According to ML-r2SCAN meta-GGA, LuY₂TaC₄ in R3̄m has an estimated bandgap of 0.00 eV.

At the ML-r2SCAN meta-GGA level, ordered BeAl₀.₇₅In₀.₂₅VO₄ in P1 shows an electron band mass of 15.6 m0.

At the ML-HSE06 with spin–orbit coupling level, Si0.25Ge0.75/Si0.71875Ge0.28125 on Si(001) (remark: this method failed a lab check) shows a VBM of the first layer relative to the second layer of 0.49 eV.

According to ML-r2SCAN+rVV10, Pnma PbBi2S4(100) on I41md TaP(101) (remark: this method failed a lab check) has a work of separation of 1.59 J/m².

According to ML-r2SCAN+rVV10, amorphous Al₃₀.₁Hf₆.₉La₁.₅O₆₁.₄ (remark: a learned potential made the glass) has a mass density of 4.77 g/cc.

According to ML-r2SCAN+rVV10 with HSE06 band edges, CuGaS₂ (110) with an AgInSe₂ (101) overlayer has a VBM of the film relative to the substrate of 0.06 eV.

At the ML-r2SCAN with HSE06 band edges level, Cr on Cd's site in CdSiAsP in Cc (remark: further charges may be stable) shows an E(1+/0) - E_VBM of 0.29 eV.

At the ML-r2SCAN meta-GGA level, K₃Ni in Fm3̄m shows a plasma frequency of 2.74 eV.